Approximate values from a learned model for real and hypothetical materials (not calculations):

[ML-hybrid DFT (HSE06)] ZnSe (P3m1), (11-20) surface, from the bulk band edges: ionization energy = 6.24 eV
[ML-hybrid DFT (HSE06)] Ca10(PO4)6S (P-3), (01-11) surface, from the bulk band edges: ionization energy = 5.47 eV
[ML-hybrid DFT (HSE06)] GdGaO3 (R-3c), (10-14) surface, from the bulk band edges: ionization energy = 7.81 eV
[ML-DFT (r2SCAN)] PtPTe (Pbcn), (010) surface, from the bulk band edges: ionization energy = 5.19 eV
[ML-r2SCAN+rVV10] CaZn2As2 (P-3m1), (10-11) surface, from the bulk band edges: ionization energy = 3.90 eV
[ML-DFT (r2SCAN)] FeSbTe (P21/c), (11-1) surface, from the bulk band edges: ionization energy = 4.75 eV
[ML-r2SCAN+rVV10] Ca2SiS4 (Ama2), (100) surface, from the bulk band edges: ionization energy = 5.52 eV
[ML-hybrid DFT (HSE06)] Li2ZrBi6O12 (P1), (110) surface, from the bulk band edges: ionization energy = 5.55 eV
[ML-hybrid DFT (HSE06)] Ge2NbO6 (Cmcm), (100) surface, from the bulk band edges: ionization energy = 5.97 eV
[ML-hybrid DFT (HSE06)] RbNaCuSi4O10 (P-1), (001) surface, from the bulk band edges: ionization energy = 7.11 eV
[ML-DFT (r2SCAN)] GeSbF5 (Pbcm), (130) surface, from the bulk band edges: ionization energy = 7.32 eV
[ML-hybrid DFT (HSE06)] C17H15BrN2O2 (P-1), (100) surface, from the bulk band edges: ionization energy = 5.89 eV
[ML-DFT (r2SCAN)] ZnInGaSe4 (I-4), (101) surface, from the bulk band edges: ionization energy = 6.21 eV
[ML-hybrid DFT (HSE06)] HgTe5 (P3221), (11-20) surface, from the bulk band edges: ionization energy = 5.00 eV
[ML-hybrid DFT (HSE06)] Ba2SrMgTa2O9 (P-3m1), (10-10) surface, from the bulk band edges: ionization energy = 5.65 eV
[ML-r2SCAN+rVV10] Zn4FeSe5 (R3m), (11-20) surface, from the bulk band edges: ionization energy = 5.38 eV
[ML-hybrid DFT (HSE06)] PbS2 (P-3m1), (0001) surface, from the bulk band edges: ionization energy = 6.96 eV
[ML-hybrid DFT (HSE06)] Cu2CdGeTe2S2 (C2), (100) surface, from the bulk band edges: ionization energy = 5.09 eV
[ML-hybrid DFT (HSE06)] CaRu2O6 (P-31m), (10-11) surface, from the bulk band edges: ionization energy = 7.38 eV
[ML-hybrid DFT (HSE06)] Li3PS4 (Pmn21), (010) surface, from the bulk band edges: ionization energy = 6.72 eV
[ML-DFT (r2SCAN)] Y4InN5 (P21), (10-2) surface, from the bulk band edges: ionization energy = 3.69 eV
[ML-hybrid DFT (HSE06)] ZnAlO(PO4) (P21/c), (110) surface, from the bulk band edges: ionization energy = 9.85 eV
[ML-r2SCAN+rVV10] Mg2InVN4 (I-42m), (001) surface, from the bulk band edges: ionization energy = 4.55 eV
[ML-hybrid DFT (HSE06)] BaGaCuAgHSe4 (Pnma), (210) surface, from the bulk band edges: ionization energy = 5.43 eV